## orthorhombic MnSb2S4(101)
ML-r²SCAN results
surface energy: 0.28 J/m2

## Zr2ScC2(011) (Immm)
ML-r²SCAN results
surface energy: 2.06 J/m2

## tungstic oxide(33-1) (Cc)
ML-r²SCAN results
surface energy: 0.69 J/m2

## cobalt monoarsenide(001) (Pnma)
ML-r²SCAN results
surface energy: 1.17 J/m2

## Ti2Ca3PC16Cl3(112) (P4/mmm)
ML-r2SCAN+rVV10 results
surface energy: 1.23 J/m2

## Ga2Ca3N4(001) (C2/m)
ML-r²SCAN results
surface energy: 1.01 J/m2

## TlBrF6(0001) (R-3)
ML-r²SCAN results
surface energy: 0.09 J/m2

## Li2CdGeS4 (Pmn21), (010) surface
ML-r2SCAN+rVV10 results
surface energy: 0.35 J/m2

## calcium pyrotantalate(120) (Pmn2_1)
ML-r²SCAN results
surface energy: 1.27 J/m2

## CaCu4Zn8 (I4/mmm), (110) surface
ML-PBEsol results
surface energy: 1.30 J/m2

## wurtzite lithium chloride(21-30)
ML-r2SCAN+rVV10 results
surface energy: 0.36 J/m2

## AlSm3S6(010) (Pnnm)
ML-r²SCAN results
surface energy: 0.83 J/m2